Compound, Space group, Case, Method, Remark, Result
RbYAs2O7, P21/c, -, ML-r²SCAN, -, hole effective mass 11 m₀
Al0.5625Ga0.4375As0.625P0.375/Al0.3125Ga0.6875As0.75Sb0.25 heterojunction grown on InP(001), -, -, ML-HSE06+SOC, this method failed a lab check, band offset VBM(first layer) − VBM(second layer) -0.4 eV
TiMoPt2, P4/mmm, -, ML-r²SCAN, -, shear modulus of elasticity 136 GPa
HfSn4Ta3S8, #194, -, ML-r2SCAN+rVV10, -, shear modulus of elasticity 33 GPa
LaYSi, I4/mmm, -, ML-GGA-PBEsol, -, bulk modulus K 58 GPa
Hf0.81Al0.19O1.16N0.497 glass, -, -, ML-r2SCAN with HSE06's shift, a learned potential made the glass; this method failed a lab check, predicted Eg (Tauc) 3.8 eV
AlBO3, R-3c, temperature: 300, ML-r²SCAN, -, "isotopically pure average lattice thermal conductivity at room temperature (r2SCAN, BTE) 44 W m-1 K-1"
Sr6Fe6Ni3PdPt10, #8, -, ML-PBEsol+SOC, -, bulk resistivity at room temperature 51 μΩ·cm
HfW7C2O27, #40, -, ML-r2SCAN+rVV10, -, hole effective mass 6 m₀
Sm2O2(O2), #12, -, ML-r2SCANh, -, total (electronic + ionic) dielectric constant 12
Ca6InPN4, #2, -, ML-HSE, -, electronic contribution to the dielectric constant 6.0
sodium holmium fluoride, #12, at 300 K, ML-r²SCAN, -, isotopically pure κph 2.8 W m-1 K-1